Estimates, from a fitted model

# ML-estimated atomic volume [Å³]; ML-estimated Debye temperature [K]
KGa₃S₅ 23.9 247
LaVSe2S8 24.2 204
La₂Be₅H₉C₄O₁₅ 10.35 427
Tl₂B₁₁Te₂O₂₅ 12.32 370
LiSr₂Sc₃BeO₈ 11.88 553
FeGe₆SCl₂O₃ 20.8 250
Cl₄H₄InN 17.11 208
RbTbSO₃Cl₂ 22.4 205
Rb₆Ir₂PtF₁₈ 16.41 195
In₄Co 22.3 226
CeY5IO11 14.35 446
GeNa₄Sb₆ 30.2 182
BaPH₃O₅ 11.65 335
SrDy₂S₄ 24.1 283
DyCa 36.6 184
H₅ISC₃ON₃ 13.02 211
Cs₀.₉₄K₀.₀₆TbZnSe₃ 29.9 179
B₆H₅ZnO₈ 10.22 398
Sc₄Co₃As₆O₂₄ 12.51 462
CsHS₀.₈₇Cr₀.₁₃O₄ 16.53 204
CaC₅.₈₂Pt₀.₁₈ 10.83 525
HgH₁₀C₁₀S₄N₁₀ 12.50 200
BaPtCl₄ 28.4 141
LiN₄Te₄Cl₂ 22.6 179
Ce₀.₃Zn₀.₇MnO₃ 10.56 495
ZnHgGe 20.5 181
Sr₃Bi₂TeO₉ (P3̄c1, no. 165) 15.16 332
Ta0.2Nb0.8Ge 16.63 389
BaFeSbO₄ (Pnma, no. 62) 15.00 351
PNa₅C₂O₆ 13.14 415
AlCoBrO₅ (Pnma, no. 62) 13.34 403
CsMn₃O₈ 15.01 300